# Surrogate-model predictions for possibly hypothetical materials

non-crystalline Hf<sub>0.67</sub>Ba<sub>0.33</sub>O<sub>1.67</sub>; ML-r2SCAN+rVV10 (remark: a learned potential made the glass); formation energy -3.6 eV/atom
Na<sub>15</sub>CdHg<sub>8</sub>F<sub>48</sub> (space group P312), (10-11) surface; ML-DFT-r2SCAN; surface energy σ 0.3 J/m²